A fitted model's guesses for materials that may not exist (not first-principles results)

At the ML-r2SCAN level, Ca3Zn2Si4 [C2/m, no. 12] shows a rms Fermi velocity of 5.08 ×10⁵ m/s.

According to ML-r2SCAN, AcNiIn [C2/m, no. 12] has a rms Fermi velocity of 4.19 ×10⁵ m/s.

At the ML-r2SCAN level, Nb4HZn2 [Cmcm, no. 63] shows a rms Fermi velocity of 3.53 ×10⁵ m/s.

At the ML-r2SCAN level, Tb3Ni7B2 [P63/mmc, no. 194] shows a rms Fermi velocity of 2.79 ×10⁵ m/s.

At the ML-r2SCAN level, Ba2Zn5In [Cmcm] shows a rms Fermi velocity of 3.41 ×10⁵ m/s.

According to ML-r2SCAN, PtAu6Ge [I4/mmm] has a rms Fermi velocity of 8.1 ×10⁵ m/s.

At the ML-r2SCAN level, Ca3Zn2In [P4/mmm, no. 123] shows a rms Fermi velocity of 7.75 ×10⁵ m/s.

At the ML-r2SCAN+rVV10 level, UIn3Ni2 [I41/amd] shows a rms Fermi velocity of 2.85 ×10⁵ m/s.

At the ML-r2SCAN level, Co5PtAl2 [Pbam, no. 55] shows a rms Fermi velocity of 4.20 ×10⁵ m/s.

At the ML-r2SCAN level, CsNb6Sb2Te10 [P31m, no. 157] shows a rms Fermi velocity of 2.13 ×10⁵ m/s.

According to ML-r2SCAN, La2AuTl4As3 [P-4m2, no. 115] has a rms Fermi velocity of 5.33 ×10⁵ m/s.

At the ML-r2SCAN level, AlZnRh4Ga2 [P4/mmm, no. 123] shows a rms Fermi velocity of 8.9 ×10⁵ m/s.

According to ML-r2SCAN+rVV10, Au4Ge2Bi3 [C2/m, no. 12] has a rms Fermi velocity of 8.7 ×10⁵ m/s.

At the ML-r2SCAN+rVV10 level, Ca4C3Se [R3m] shows a rms Fermi velocity of 2.41 ×10⁵ m/s.

According to ML-r2SCAN, Nb2Cr2Co4Cu7Pd [P-4m2, no. 115] has a rms Fermi velocity of 2.47 ×10⁵ m/s.

According to ML-r2SCAN, Ti3MnRu4 [P4/mmm, no. 123] has a rms Fermi velocity of 4.24 ×10⁵ m/s.